At the ML-r2SCAN level, a neutral vacant Rh site in Ti3Zn3Rh (space group Fd-3m) (Rh-rich) shows a ΔEf of 3.2 eV.